Predictions of a model fitted to DFT for real and hypothetical materials (not calculations).

crystal; space group; case; theory; remark; result
amorphous Al66Si17Ca17 oxynitride with 45% N; -; -; ML-r2SCAN+rVV10; a learned potential made the glass; density 3.0 g/cm^3
C17H9ClO3; P-1, #2; -; ML-DFT-r2SCAN; -; predicted electronic band gap 2.3 eV
TiNiAs; P-62m; -; ML-DFT-r2SCAN; -; bulk elastic modulus 174 GPa
Fm-3m Au(110) on C2/m HgCdO2(11-1); -; -; ML-r2SCAN+rVV10 with HSE06 band edges; this method failed a lab check; n-type Schottky barrier 0.3 eV
Na2TaO6P; P21/c, #14; -; ML-DFT-r2SCAN; -; mh 10 m₀
Ga2TaZr14C11; P4mm, #99; -; ML-DFT-r2SCAN; -; modulus of rigidity 127 GPa
ZrLa2Cs2Se6; C2/m, #12; -; ML-r2SCAN and r2SCAN+rVV10; -; optical dielectric constant 5.3
AuScS3; Pnma, #62; -; ML-DFT-r2SCAN; -; formation energy from the elements -1.1 eV/atom
Y2Si6B4Mo (110) surface; P4mm, #99; -; ML-DFT-PBEsol; -; work function 4.0 eV
InNiLu (30-32) surface; P-62m, #189; -; ML-DFT-r2SCAN; -; work function 3.8 eV
PbGe0.75Ti0.25O3/Pb0.5Ba0.5ZrO3 heterojunction, coherently strained to (001)-oriented SrSnO3; -; -; an ML model of a dielectric-dependent hybrid with spin–orbit coupling; this method failed a lab check; hole barrier from PbTi0.25Ge0.75O3 into Ba0.5Pb0.5ZrO3 0.2 eV
zirconium silicate (110)/bismuth oxide (10-1) heterojunction; -; -; ML-r2SCAN+rVV10 with HSE06 band edges; -; hole barrier from ZrSiO4 into Bi2O3 -2.1 eV
lanthanum dihydride/AlGaN2(0001) metal-semiconductor junction; -; -; ML-r2SCAN with HSE06 band edges; this method failed a lab check; n-type Schottky barrier 0.6 eV
Hf3Rb4Te8; R-3m, #166; -; ML-G0W0 with spin-orbit coupling; -; predicted electronic band gap 1.0 eV
K2Ti2O5; Pbam; -; ML-DFT-r2SCAN; -; optical dielectric constant 4.0
La3Sn7/silicon(100) metal-semiconductor junction, with segregated Ba; -; -; ML-r2SCAN with HSE06 band edges; this method failed a lab check; n-type Schottky barrier 0.3 eV
Al2Zn2AgSn2; C2/m, #12; -; ML-DFT-r2SCAN; -; predicted electronic band gap 0.0 eV
potassium fluoride (100)/hexagonal gallium nitride (11-20) heterojunction; -; -; ML-r2SCAN+rVV10 with HSE06 band edges; -; hole barrier from KF into GaN -4.5 eV
InPd2Sr; Pmmn, #59; -; ML-DFT-r2SCAN; -; modulus of rigidity 21 GPa
Bi6Ho3TeCl3O15; C2, #5; -; ML-DFT-HSE06; -; optical dielectric constant 4.6
AgNaGeS3; P1, #1; -; ML-r2SCAN+rVV10; without LO-TO splitting; maximum zone-center phonon frequency (no LO-TO splitting) 421 cm-1
amorphous Zr-P-Si (13 at.% P and 9 at.% Si, balance Zr); -; -; ML-DFT-r2SCAN; a learned potential made the glass; density 6.2 g/cm^3
W; -; S as a dilute alloying solute; ML-DFT-r2SCAN; -; E_sol relative to the pure solute element 2.8 eV
amorphous Ni-Si-P-B (5 at.% Si, 3 at.% P and 2 at.% B, balance Ni); -; -; ML-DFT-r2SCAN; a learned potential made the glass; density 8.6 g/cm^3